Machine-learning estimates, not calculations

ML-estimated r²SCAN+rVV10 gives the Cu(111)/Ta2Se3(10-1) interface a work of separation of 1.13 J/m2. ML-estimated r²SCAN+rVV10 predicts that the interface between Ga(010) and MoN(10−11) (δ-MoN structure) (remark: this method has passed no lab check, and failed one on pairs that react) has a work of separation of 2.47 J/m2. ML-estimated r²SCAN+rVV10 predicts that the Co2Si(100)/Bi2Se3(0001) interface (remark: this method failed a lab check: work of separation) has a work of separation of 1.92 J/m2. ML-estimated r²SCAN+rVV10 predicts that the FeNi3(110)/ZnSe(110) interface (remark: this method failed a lab check: work of separation) has a work of separation of 1.61 J/m2. ML-estimated r²SCAN+rVV10 predicts that the Cu6Sn5(001)/CuAu3(110) interface has a work of separation of 2.43 J/m2. ML-estimated r²SCAN+rVV10 gives the Cr(100)/TiB2(0001) interface a work of separation of 5.55 J/m2. ML-estimated r²SCAN+rVV10 gives Im-3m Li(110) on Fm-3m ZrB12(110) a work of separation of 3.02 J/m2. ML-estimated r²SCAN+rVV10 predicts that the interface between Cd(0001) and Li2CO3(001) (zabuyelite structure) (remark: this method failed a lab check: a work of adhesion's change between two substrates) has a work of separation of 0.37 J/m2. ML-estimated r²SCAN+rVV10 gives the SrF2(110)/Ge3N4(10-10) interface a work of separation of 1.21 J/m2. ML-estimated r²SCAN+rVV10 predicts that I4/mcm Ta2Si(211) on Fm-3m TiC(100) has a work of separation of 3.21 J/m2. ML-estimated r²SCAN+rVV10 predicts that the PdTe(0001)/Zr5Al3C(0001) interface has a work of separation of 3.64 J/m2. ML-estimated r²SCAN+rVV10 predicts that Fm-3m VN(100) on Fm-3m Pb(100) has a work of separation of 0.8 J/m2. ML-estimated r²SCAN+rVV10 gives the Ta3B2(111)/TiCoSb(110) interface (remark: this method failed a lab check: work of separation) a work of separation of 3.56 J/m2. ML-estimated r²SCAN+rVV10 predicts that the IrSi(011)/TbZn(111) interface has a work of separation of 3.38 J/m2. ML-estimated r²SCAN+rVV10 gives the Li2S(111)/CuInO2(01-12) interface a work of separation of 0.9 J/m2. ML-estimated r²SCAN+rVV10 gives the WB2(0001)/YH2(111) interface a work of separation of 2.67 J/m2. ML-estimated r²SCAN+rVV10 gives I41/amd Sn(110) on Pm-3m ScPd3(100) a work of separation of 2.92 J/m2. ML-estimated r²SCAN+rVV10 predicts that the CrB4(101)/MgSc2S4(100) interface (remark: this method failed a lab check: work of separation) has a work of separation of 1.3 J/m2. ML-estimated r²SCAN+rVV10 predicts that W(110) on C(111) (diamond structure) (remark: this method failed its lab check) has a work of separation of 2.97 J/m2. ML-estimated r²SCAN+rVV10 gives the TmTl(111)/OsP2(010) interface (remark: this method failed a lab check: work of separation) a work of separation of 2.55 J/m2. ML-estimated r²SCAN+rVV10 gives the AuSn(10-11)/LaCuO2(01-12) interface (remark: this method failed a lab check: work of separation) a work of separation of 0.91 J/m2. ML-estimated r²SCAN+rVV10 gives the Mo2C(111)/Zn(0001) interface a work of separation of 2.88 J/m2. ML-estimated r²SCAN+rVV10 predicts that Fm-3m TaC(100) on Fm-3m Cu(110) has a work of separation of 2.31 J/m2. ML-estimated r²SCAN+rVV10 predicts that the Po(100)/NbAs(001) interface has a work of separation of 2.92 J/m2.